Surrogate-model predictions

Task: estimate the ML-estimated HSE06 result for a vacant oxygen site beside sodium substituting for hafnium in polar orthorhombic HfO2 (remark: shallow levels aren't counted).
Answer: location of ε(+1/-1) above the valence band edge 1.19 eV

Task: estimate the ML-HSE06 result for Zn on Al's site next to interstitial N in wurtzite AlN (remark: shallow levels aren't counted).
Answer: ε(+1/0) − E_V 1.23 eV

Task: estimate the ML-HSE06 result for an extra, interstitial lithium atom beside a cobalt interstitial in HfZrO4 [Pc] (an ordered alloy) (remark: shallow levels aren't counted).
Answer: transition level above valence band (+4/+3) 1.42 eV

Task: estimate the ML-estimated HSE06 result for substitutional Ag on the Si sublattice next to Ge substituting for Si in diamond cubic Si [Fd-3m] (remark: shallow levels aren't counted).
Answer: ε(+1/0) referenced to the valence band edge 0.19 eV

Q: What does surrogate HSE06 give for Mg on Ga's site next to a vacancy of N in wurtzite GaN (remark: shallow levels aren't counted)?
A: The +2/0 level relative to the VBM is 0.77 eV.

Q: What does ML-estimated HSE06 give for the first-neighbour pair formed by an interstitial F atom and Mg on the Ga sublattice in β-Ga2O3 (remark: shallow levels aren't counted)?
A: The energy of the +1/0 transition above the valence band top is 0.49 eV.

Task: estimate the surrogate HSE06 result for Lu occupying one W site and a single Li atom replacing W on neighbouring sites in bulk 2H-WSe2 (remark: shallow levels aren't counted).
Answer: position of the 0/-1 level above the VBM 0.62 eV

Task: estimate the surrogate HSE06 result for a complex of one Cl atom in an interstitial position and Se on the O sublattice at nearest-neighbour separation in rutile SnO2 (remark: shallow levels aren't counted).
Answer: transition level for +5/+3 relative to the VBM 0.23 eV

Q: What does ML-DFT-HSE06 give for Be on Al's site next to interstitial vanadium (V, which isn't a vacancy) in alpha-Al2O3 [R-3c] (remark: shallow levels aren't counted)?
A: The double acceptor level (1−/2−) above E$_v$ is 7.72 eV.

Q: What does estimated HSE06 give for the B_C-Zn_C pair in C [Fd-3m] (remark: shallow levels aren't counted)?
A: The +1/0 charge-state transition energy above the VBM is 0.58 eV.

Task: estimate the surrogate HSE06 result for La on B's site next to interstitial H in bulk hexagonal BN (remark: shallow levels aren't counted).
Answer: transition level above valence band (+1/-1) 3.56 eV

Q: What does ML-HSE06 give for a complex of an Al_Mg substitution and an extra, interstitial sodium atom in rock-salt MgO (remark: shallow levels aren't counted)?
A: The +2/0 ionization level above the VBM is 6.33 eV.

Q: What does ML-predicted HSE06 give for As on Si's site next to interstitial Si in zinc-blende SiGe (an ordered alloy) (remark: shallow levels aren't counted)?
A: The energy of the +3/+1 transition above the valence band top is 0.1 eV.

Task: estimate the ML-predicted HSE06 result for the Cd_Y-H_i complex in bixbyite Y2O3 (remark: shallow levels aren't counted).
Answer: 0/-2 ionization level above the VBM 3.91 eV

Q: What does ML-HSE06 give for a C_Si substitution paired with Se at a Si site in 4H-SiC (remark: shallow levels aren't counted)?
A: The position of the +1/0 level above the VBM is 2.11 eV.

Task: estimate the ML-estimated HSE06 result for one Be atom in place of a host Si atom and the Al-on-Si substitution on neighbouring sites in alpha-quartz SiO2 (remark: shallow levels aren't counted).
Answer: transition level above valence band (+1/0) 0.42 eV

Q: What does estimated HSE06 give for Mn on Si's site next to a vacancy of Si in β-Si3N4 [P63/m] (remark: shallow levels aren't counted)?
A: The ε(-3/-4) − E_V is 3.65 eV.

Q: What does ML-estimated HSE06 give for the Ga_Ge-Ni_i pair in Ge-I (remark: shallow levels aren't counted)?
A: The ε(0/-1) − E_V is 0.28 eV.

Q: What does ML-predicted HSE06 give for Y at a site normally held by Zn adjacent to the N-on-O substitution in InGaZnO4 [P2/m] (an ordered alloy) (remark: shallow levels aren't counted)?
A: The energy of the +6/+5 transition above the valence band top is 0.14 eV.